A fitted model's guesses for possibly hypothetical materials (not simulated directly)

We ran ML-DFT (r2SCAN) on TaIn₂SbO₈ (P-1) and found that its electronic polarisability is 19 Å³ per formula unit.

When HfSeS (P3m1) is calculated with ML-r2SCAN and r2SCAN+rVV10, the electronic polarisability is 12 Å³ per formula unit.

We ran ML-DFT (r2SCAN) on SrBi₂HfO₆ (R3) and found that its electronic polarisability is 21 Å³ per formula unit.

We ran ML-hybrid DFT (HSE06) on Mg₄Cd₂Bi₃AsS₁₂ (Cmc2₁) and found that its electronic polarisability is 75 Å³ per formula unit.

We ran ML-r2SCAN and r2SCAN+rVV10 on B₄Bi₂O₉ (Pnma) and found that its electronic polarisability is 20 Å³ per formula unit.

We ran ML-DFT (r2SCAN) on Cu2InAlSe4 (I-42m) and found that its electronic polarisability is 31 Å³ per formula unit.

When Ba₂PtTiO₆ (Fm-3m) is calculated with ML-DFT (r2SCAN), the electronic polarisability is 20 Å³ per formula unit.

When Hg₄ZnS₅ (R3m) is calculated with ML-hybrid DFT (HSE06), the electronic polarisability is 39 Å³ per formula unit.

We ran ML-r2SCAN and r2SCAN+rVV10 on Sr₄OBr₆ (P6₃mc) and found that its electronic polarisability is 33 Å³ per formula unit.

When YTi(SO₄)(OH)₃ (P4₁2₁2) is calculated with ML-r2SCAN+U and HSE06, the electronic polarisability is 14 Å³ per formula unit.

We ran ML-r2SCAN and HSE06 on La₃SnAlS₇ (P6₃) and found that its electronic polarisability is 48 Å³ per formula unit.

We ran ML-hybrid DFT (HSE06) on Sr₂BiV₃O₁₁ (P-1) and found that its electronic polarisability is 29 Å³ per formula unit.

We ran ML-r2SCAN and r2SCAN+rVV10 on CdInAlTe₃Se (P1) and found that its electronic polarisability is 37 Å³ per formula unit.

We ran ML-hybrid DFT (HSE06) on BaYNaSeS₂ (Cmcm) and found that its electronic polarisability is 20 Å³ per formula unit.

We ran ML-r2SCAN and HSE06 on Ba₂BeIrO₆ (Fm-3m) and found that its electronic polarisability is 18 Å³ per formula unit.

We ran ML-hybrid DFT (HSE06) on K3MnF7 (P4/mbm) and found that its electronic polarisability is 11 Å³ per formula unit.